Wherever a method is named below, the value is a machine-learned estimate of what it would give, not a calculation or measurement. Some random noise has been added.

According to ML-estimated HSE06, the pair dissociation energy (energy needed to split the neutral pair into isolated neutral defects) for β-Ga2O3 with a vacancy left by a missing Ga atom sitting right next to Cu on the Ga sublattice equals 1.2 eV.
For a single Ta interstitial and one Nb atom in an interstitial position on neighbouring sites in bulk 2H-MoS2, the neutral complex binding energy expected from ML-estimated HSE06 is about 0.90 eV.
Question: For a pair of adjacent defects in CaF2 (Fm-3m) comprising the Pd interstitial and interstitial B, what is the neutral-pair binding energy (positive when the pair is more stable than its separate neutral parts) in ML-estimated HSE06? Answer: 3.1 eV.
Note that the ML-estimated HSE06 pair binding energy (energy of the isolated neutral defects minus that of the neutral pair) for a single N atom replacing Sb adjacent to substitutional B on the Ga site in zinc-blende GaSb is 0.2 eV.
For reference, the ML-estimated HSE06 pair binding energy for a defect pair in CdTe with one Zr atom in an interstitial position next to substitutional Mo on the Cd site (remark: all defects neutral) is 1.9 eV.
Our ML-estimated HSE06 estimate of the binding energy (drop in energy from two distant neutral defects to one neutral pair) for an adsorbed Co atom next to a single Bi atom replacing Se in monolayer MoSe2 is 1.59 eV.
In ML-estimated HSE06, the defect binding energy (pair and separate parts all uncharged, positive means bound) associated with Sr at a site normally held by Cu and an interstitial Nb atom side by side in cuprite Cu2O is 1.4 eV.
